Rough figures, taken from calculations and perturbed at random

Crystal & Space group & Case & Functional & Remark & Result \\
\hline
zinc oxide & - & pair made of the hydrogen interstitial and tin at the zinc position (H_i–Sn_Zn) & approximate hybrid DFT (HSE06) & - & binding energy E_b for (Sn_Zn–H_i)^+1 formed from Sn_Zn^+1 + H_i^+1 + e⁻ (energy cost of separating the pair) 0.89 eV \\
rutile germanium dioxide & - & diffusion of the Ti_Ge-V_Ge complex, charge state -4 & approximate hybrid DFT (HSE06) & - & migration barrier along [0 0 1] 3.2 eV \\
garnet YAG & - & diffusion of the N_O-V_O complex, charge state -1 & approximate DFT (r2SCAN) & At the highest saddle the closed shell isn't the lowest electronic state & migration barrier along [1 -1 -1] 3.43 eV \\
cubic Sc2O3 & Ia-3 & N on O's site next to Si on Sc's site & approximate hybrid DFT (HSE06) & - & charge-state transition level (+1/+2) under the CBM 3.76 eV \\
zircon-type ZrSiO4 & - & aluminum interstitial migration, charge state +3 & approximate DFT (r2SCAN) & - & migration barrier along [0 0 1] 0.66 eV \\
aluminum nitride & - & vacancy on the aluminum sublattice (VAl) & approximate hybrid DFT (HSE06) & v_Al can rearrange into a lower defect & charge-state transition level (-1/0) under the CBM 3.53 eV \\
ZnSe & F-43m & Zr migration by the interstitial mechanism, zinc-blende, charge +1, unpaired electrons: 3 & approximate hybrid DFT (HSE06) & The search reached its limit of time before it had tried every likely hop, so a lower path is likelier than usual; If the spin changes on the way, to 1 unpaired electrons, the barrier in r2SCAN could be as low as 0.78 eV & E_m (3D) 1.89 eV \\
monoclinic zirconia & No. 14 & pair made of a vacancy on the zirconium sublattice and niobium at the zirconium position (VZr–NbZr) & approximate hybrid DFT (HSE06) & the host may rearrange around Nb_Zr–v_Zr(+1); the host may rearrange around v_Zr(0); v_Zr can rearrange into a lower defect & binding energy E_b for (Nb_Zr–V_Zr)^+1 formed from Nb_Zr^+1 + V_Zr^0 (energy cost of separating the pair) 0.34 eV \\
monoclinic hafnium oxide & No. 14 & pair made of yttrium at the hafnium position and tin at the hafnium position (YHf–SnHf) & approximate hybrid DFT (HSE06) & - & binding energy E_b for (Sn_Hf–Y_Hf)^0 formed from Sn_Hf^0 + Y_Hf^0 (energy cost of separating the pair) 0.35 eV \\
germanium & - & fluorine interstitial migration, charge state -1 & approximate DFT (r2SCAN) & - & E_m (3D) 1.09 eV \\
diamond cubic Si & Fd-3m & Bi on Si's site next to Sb on Si's site & approximate hybrid DFT (HSE06) & - & binding energy E_b for (Bi_Si–Sb_Si)^+1 formed from Bi_Si^0 + Sb_Si^+1 (energy cost of separating the pair) -0.59 eV \\
wurtzite GaN & P63mc & Mn on Ga's site next to Sn on Ga's site & approximate hybrid DFT (HSE06) & - & charge-state transition level (+1/+2) under the CBM 3.11 eV \\
cadmium telluride & - & carbon interstitial migration, charge state 0, unpaired electrons: 2 & approximate DFT (r2SCAN) & If the spin changes on the way, to 0 unpaired electrons, the barrier in r2SCAN could be as low as 0.78 eV; If the spin changes on the way, to 0 unpaired electrons, the barrier in HSE06 could be as low as 0.80 eV & E_m (3D) 1.35 eV \\
cubic yttrium oxide & - & pair made of silicon at the yttrium position and silicon at the yttrium position (SiY–SiY) & approximate hybrid DFT (HSE06) & the host may rearrange around Si_Y–Si_Y(0) & binding energy E_b for neutral pair from neutral constituents (energy cost of separating the pair) 1.7 eV \\
MgO & Fm-3m & vacancy of O next to a vacancy of O & approximate hybrid DFT (HSE06) & - & binding energy E_b for n-type limit, E_F = E_c (energy cost of separating the pair) 0.1 eV \\
bcc tantalum & - & diffusion of the Co_Ta-V_Ta complex & approximate DFT (r2SCAN) & - & E_m (3D) 2.05 eV \\
fluorite calcium fluoride & - & pair made of the hydrogen interstitial and a fluorine interstitial (H_i–F_i) & approximate hybrid DFT (HSE06) & - & charge-state transition level (0/+1) referenced to the VBM 1.07 eV \\
disilicon dinitride oxide & No. 36 & pair made of carbon at the nitrogen position and boron at the silicon position (CN–BSi) & approximate hybrid DFT (HSE06) & B_Si–C_N can rearrange into a lower defect & binding energy E_b for neutral pair from neutral constituents (energy cost of separating the pair) 0.37 eV \\
rhombohedral lanthanum aluminate & - & platinum interstitial migration, charge state 0 & approximate hybrid DFT (HSE06) & - & E_m (3D) 1.02 eV \\
4H-silicon carbide & No. 186 & pair made of sulfur at the carbon position and boron at the silicon position (SC–BSi) & approximate hybrid DFT (HSE06) & - & binding energy E_b for neutral pair from neutral constituents (energy cost of separating the pair) 4.41 eV \\
monoclinic gallium oxide & - & pair made of lithium at the gallium position and chlorine at the oxygen position (LiGa–ClO) & approximate hybrid DFT (HSE06) & - & binding energy E_b for (Cl_O–Li_Ga)^+1 formed from Cl_O^+1 + Li_Ga^0 (energy cost of separating the pair) 1.21 eV \\
hexagonal lanthanum oxide & - & manganese interstitial migration, charge state +3, unpaired electrons: 4 & approximate DFT (r2SCAN) & The lowest form's or the saddle's largest moves, in the smaller cell and then in HSE06, add up to over 0.8 Å, so HSE06's value is less sure & ΔE_m for migration in the (0 0 1) plane 1.16 eV \\
2H-WS2 & P63/mmc & Mo on W's site next to N on S's site & approximate hybrid DFT (HSE06) & - & binding energy E_b for (Mo_W–N_S)^0 formed from Mo_W^0 + N_S^0 (energy cost of separating the pair) 0.19 eV \\
2H-tungsten diselenide & - & pair made of phosphorus at the selenium position and oxygen at the selenium position (PSe–OSe) & approximate hybrid DFT (HSE06) & - & binding energy E_b for (O_Se–P_Se)^0 formed from O_Se^0 + P_Se^0 (energy cost of separating the pair) 0 eV \\